A fitted model's guesses for real and hypothetical materials:

Within ML-r2SCAN+rVV10, Al–B–O–N glass (40.5 at.% Al, 3 at.% B, 39 at.% O and 17.5 at.% N) (remark: a learned potential made the glass) is found to have a density of 3.04 g cm⁻³. Within ML-r2SCAN+rVV10, Sn–Zn–Si–O glass (19 at.% Sn, 9.5 at.% Zn, 8 at.% Si and 63.5 at.% O) (remark: a learned potential made the glass) is found to have a density of 5.41 g cm⁻³.